Crystal; Symmetry; System; Theory; Remark; Result
Y2MnNi10P7; R3m; (20-25) surface; ML-r²SCAN; -; workfunction 4.17 eV
bilayer NiInTe4; -; -; ML-r²SCAN+rVV10; this method failed a lab check; W_sep 0.462 J m-2
IrLi3O3; P-6; -; ML-r²SCAN; -; estimated energy band gap 1.04 eV
HfRh3 on CdZnTe2(001); -; -; ML-r²SCAN; -; interface energy 0.66 J m-2
glassy WSiH (atomic ratio W:Si:H = 23:44:33, 2.802 g/cm3); -; -; ML-r²SCAN; a learned potential made the glass; ε(0) 16.8
N-terminated diamond(100) with a NbIr overlayer; -; -; ML-r²SCAN with HSE06 band edges; this method failed a lab check; φBn 3.40 eV
β-Al1.25In0.25Ga0.5O3–β-Ga1.75Al0.25O3 heterointerface on a (−201) β-AlGaO3 substrate; -; -; an ML model of a dielectric-dependent hybrid + SOC; this method failed a lab check; valence band offset ΔEv (positive if lower in the second layer) -0.04 eV
MgAgPtSr; F-43m; -; ML-HSE; -; estimated energy band gap 0.00 eV
P42/mnm IrO2(100) deposited on F-43m ZnS(100); -; -; ML-r²SCAN+rVV10 with HSE06 band edges; this method failed a lab check; φBn 2.19 eV
NF4Sm(C2O4)(SO4)·F2O; P21/c; -; ML-HSE; 4f levels left out; estimated energy band gap 4.74 eV
glassy InNaS (atomic ratio In:Na:S = 15:4:81); -; -; ML-r²SCAN with HSE06's shift; "a learned potential made the glass; this method failed a lab check"; estimated Tauc gap 1.99 eV
Mo7Tc; P4/mmm; (001) surface; ML-r²SCAN; -; surface energy 3.11 J m-2
(001)-oriented Sr7B4S13 surface; C2/c; from the bulk band edges; ML-r²SCAN+rVV10; -; ionization potential 5.40 eV
(11-21)-oriented ZrLa2CaSe6 surface; P-31m; -; ML-r²SCAN; -; surface energy 0.45 J m-2
Pd in Mo at 500 K; -; -; ML-r²SCAN; -; segregation free energy at grain boundaries (ΔF_seg) -1.19 eV
CuLiF3; P21/c; -; ML-r²SCAN; without LO-TO splitting; ω_max(Γ) 552 cm-1
CeAgAu; P-6m2; -; ML-r²SCAN; -; estimated energy band gap 0.00 eV
R3m NiS(10-11) deposited on Pmc21 AlGaN2(100) [wurtzite (11-20)], lattice match 4; -; -; ML-r²SCAN+rVV10 with HSE06 band edges; this method failed a lab check; φBn 2.20 eV
F-43m CdS(110)/R-3m Cs2O(0001) interface; -; -; ML-r²SCAN+rVV10 with HSE06 band edges; -; valence band offset ΔEv (positive if lower in the substrate) -2.03 eV
ZnO(000-1) with a ZrMo2 overlayer; -; -; ML-r²SCAN with HSE06 band edges; this method failed a lab check; φBn 0.14 eV
KGa6O12; P-1; -; ML-r²SCAN; -; mh 8.6 mₑ
Si(100) with a NbCrN overlayer; -; -; ML-r²SCAN with HSE06 band edges; this method failed a lab check; φBn 0.49 eV
amorphous Si45La36B19 oxide; -; -; ML-r²SCAN; a learned potential made the glass; ε(0) 10.9
glassy GaGeTe (atomic ratio Ga:Ge:Te = 14:16:70); -; -; ML-HSE; a learned potential made the glass; estimated electronic gap not counting tail states 1.29 eV